{"formula": "Na(110) in contact with N-terminated Ta2N(11−21) (ε-Fe2N structure)", "xc": "ML-r²SCAN+rVV10", "remark": "this method failed a lab check", "work of separation [J/m²]": 1.1}
{"formula": "Mg(0001) in contact with MgF2(100) (rutile structure)", "xc": "ML-r²SCAN+rVV10", "remark": "this method failed a lab check", "work of separation [J/m²]": 0.3}
{"formula": "Na(110) on Pd2Si(0001) (Fe2P structure)", "xc": "ML-r²SCAN+rVV10", "remark": "this method failed a lab check", "work of separation [J/m²]": 1.5}
{"formula": "Os(0001) in contact with Nb2C(01−12) (anti-CdI2 structure)", "xc": "ML-r²SCAN+rVV10", "remark": "this method failed a lab check", "work of separation [J/m²]": 4.3}
{"formula": "Y(0001) in contact with YB-terminated YB2(11−21) (aluminium diboride structure)", "xc": "ML-r²SCAN+rVV10", "remark": "this method failed a lab check", "work of separation [J/m²]": 2.7}
{"formula": "Fe(110) in contact with N-terminated TaN(11−21) (ε-TaN structure)", "xc": "ML-r²SCAN+rVV10", "remark": "this method failed a lab check", "work of separation [J/m²]": 3.4}
{"formula": "Rh(001) in contact with MgF2(110) (rutile structure)", "xc": "ML-r²SCAN+rVV10", "remark": "this method failed a lab check", "work of separation [J/m²]": 0.7}
{"formula": "Sb(0001) in contact with LiYF4(112) (scheelite structure)", "xc": "ML-r²SCAN+rVV10", "remark": "this method failed a lab check", "work of separation [J/m²]": 0.2}
{"formula": "CoAl(110) in contact with Li2O(110) (antifluorite structure)", "xc": "ML-r²SCAN+rVV10", "remark": "this method failed a lab check", "work of separation [J/m²]": 1.3}
{"formula": "Co(0001) in contact with CoSi2(111) (fluorite structure)", "xc": "ML-r²SCAN+rVV10", "remark": "this method failed a lab check", "work of separation [J/m²]": 3.9}
{"formula": "Cd(0001) in contact with CaWO4(112) (scheelite structure)", "xc": "ML-r²SCAN+rVV10", "remark": "this method failed a lab check", "work of separation [J/m²]": 0.4}
{"formula": "Bi(0001) in contact with BP(110) (zinc blende structure)", "xc": "ML-r²SCAN+rVV10", "remark": "this method failed a lab check", "work of separation [J/m²]": 0.6}
{"formula": "Cr(110) on MoN(10−10) (δ-MoN structure)", "xc": "ML-r²SCAN+rVV10", "remark": "this method failed a lab check", "work of separation [J/m²]": 3.7}
{"formula": "Rh(001) in contact with Ga2O3(100) (β-gallia structure)", "xc": "ML-r²SCAN+rVV10", "remark": "this method failed a lab check", "work of separation [J/m²]": 1.2}
{"formula": "RuAl(110) in contact with SrMoO4(112) (scheelite structure)", "xc": "ML-r²SCAN+rVV10", "remark": "this method failed a lab check", "work of separation [J/m²]": 0.9}
{"formula": "Cu(111) in contact with MoSi-terminated Mo3Si(001) (A15 structure)", "xc": "ML-r²SCAN+rVV10", "remark": "this method failed a lab check", "work of separation [J/m²]": 3.4}